# Estimates from a network trained on simulations for known or invented materials (not first-principles results)

Calculations on LaGaN2 (space group I-42d) (at 300 K) with ML-r2SCAN yield a median phonon mean free path for heat conduction of 22.4 nm. With ML-r2SCAN, we obtain for Ag2CdZnF8 (space group P-1) (at 300 K) a median phonon mean free path for heat conduction of 5.3 nm.